crystal & symmetry & case & method & ionization energy [eV] \\
\hline
FeGeTe$_{3}$(0001) & R$\bar{3}$ & - & ML-r²SCAN+rVV10 & 5.12 \\
Sr$_{3}$In$_{4}$Ga$_{2}$As$_{6}$(112) & P2$_{1}$ & - & ML-r²SCAN+rVV10 & 4.00 \\
Cs2La2CeSe6 & C2/m & (100) surface & ML-r²SCAN+rVV10 & 3.91 \\
Ca$_{2}$Ge$_{3}$O$_{8}$(001) & C2/m & - & ML-r²SCAN & 5.39 \\